compound	symmetry	system	theory	remark	result
F-43m CuI(100) on P-43m Cu3TaTe4(110)	-	-	ML-r2SCAN+rVV10 with HSE06 band edges	-	VBO (CuI − Cu3TaTe4) 0.14 eV
ZnGe2MoO8	P2, no. 3	vacancy-mediated oxygen self-diffusion, ion charge: -2, path: the easiest	ML-HSE06 on a learned potential's paths	-	E_m 1.11 eV
Al4Sb3As	P-43m, no. 215	(100)-oriented surface, from the bulk band edges	ML-r2SCAN+rVV10	-	ionization potential (IP) 5.33 eV
Y2ZrSe6	R3, no. 146	-	ML-r2SCAN and r2SCAN+rVV10	-	static k value 16.3
hafnium zirconate (HfZrO4)	P-1, no. 2	(001)-oriented surface	ML-r2SCAN	-	ionization potential (IP) 7.25 eV
LaYO3 (100) (Pnma) on BaO (100) (Fm-3m)	-	-	ML-r2SCAN+rVV10 with HSE06 band edges	-	VBO (LaYO3 − BaO) -1.11 eV
HfIr3 in contact with GaN (10-10)	-	-	ML-r2SCAN	-	interfacial energy γ 1.72 J/m2
Zn3Mg	Pm-3m, no. 221	(110)-oriented surface	ML-r2SCAN	-	E_vac − E_F 4.08 eV
PdLaSb	P-62m, no. 189	neutral V_La defect, La-rich regime	ML-r2SCAN	-	defect formation enthalpy ΔH_f 3.51 eV
HgZnTe2	Pmn21, no. 31	-	ML-r2SCAN and r2SCAN+rVV10	-	static k value 15.3
CoCs8O4	Ibam, no. 72	(100)-oriented surface	ML-r2SCAN	-	surface energy 0.07 J/m2
SnZr4C2Te	P-6m2, no. 187	(11-21)-oriented surface	ML-r2SCAN	-	E_ads(C) from r2SCAN 1.80 eV
As2TeS2	P21, no. 4	-	ML-r2SCAN	without LO-TO splitting	top zone-centre optical mode 353 1/cm
Pd5MgSb	P4/mmm, no. 123	-	ML-r2SCAN	-	Drude plasma frequency 4.77 eV
amorphous Si0.3Ge0.7O2 on a Si substrate	-	-	ML-r2SCAN with hybrid band edges	a learned potential made the glass; this method failed a lab check	electron tunneling barrier 1.29 eV
Ca3AsF3	Pm-3m, no. 221	O_F defect	ML-r2SCAN+rVV10 with HSE06 band edges	further charges may be stable	(-1/0) thermodynamic transition level above the valence band edge 0.20 eV
Be2Mo	Pbcn, no. 60	(102)-oriented surface	ML-r2SCAN	-	E_vac − E_F 4.61 eV
AuBa8Sb5	P-421c, no. 114	-	ML-r2SCAN	-	static k value 21.0
germanium silicon gallium tungsten oxide glass (Ge0.36Si0.31Ga0.19W0.14O2.045)	-	-	ML-r2SCAN+rVV10	a learned potential made the glass	E_form -2.19 eV per atom
Li2SiOS2	Cmmm, no. 65	-	ML-r2SCANh	-	estimated E_g 4.47 eV
CdCaSi2P4	C2, no. 5	-	ML-HSE06	-	estimated E_g 1.43 eV
GaSeCl	Pmn21, no. 31	-	ML-r2SCAN+rVV10	-	hole mass 1.27 mₑ
amorphous Si18Ga48Se34	-	-	ML-HSE06	a learned potential made the glass	estimated energy gap excluding band tails 2.12 eV
Ag0.5K0.5TaO3/PbTiO3 interface on BaHf0.25Ti0.75O3(001)	-	-	an ML model of a dielectric-dependent hybrid+SOC	this method failed a lab check	VBO (K0.5Ag0.5TaO3 − PbTiO3) -0.92 eV